Crystal, Symmetry, Case, Theory, Remark, Result
K2SeS2, I41md, -, ML-r²SCAN and r²SCAN+rVV10, -, ε_s 7.2
largely disordered ReHf/amorphous HfO2 gate stack, -, -, ML-r²SCAN, a learned potential made the glass, work per unit area to separate the interface without relaxation 4.36 J m-2
amorphous Bi57Zr43 oxide, -, -, ML-r²SCAN with HSE06's shift, a learned potential made the glass; this method failed a lab check, predicted Tauc optical gap 3.47 eV
β-ZrMo2O8, -, -, ML-r²SCAN, -, ε_s 14.5
NbRuSb(110) (F-43m)/ZrSiSe(001) (P4/nmm) junction, -, -, ML-r²SCAN+rVV10, this method failed a lab check, ideal work of separation (W_sep) 1.20 J m-2
In3Ge2, "P2/m, no. 10", (001) surface plane, ML-r²SCAN, -, electron work function 4.15 eV
β-Al1.25In0.5Ga0.25O3/β-(InxGa1−x)2O3 (x = 0.125) interface on a (−201) β-Al0.75Ga1.25O3 substrate, -, -, an ML model of a dielectric-dependent hybrid + spin-orbit coupling, this method failed a lab check, conduction band discontinuity ΔE_c (positive if higher in β-In0.25Ga1.75O3) -0.63 eV
Co18Ni8Sn, "Im-3m, no. 229", -, ML-r²SCAN, -, elastic shear modulus 83 GPa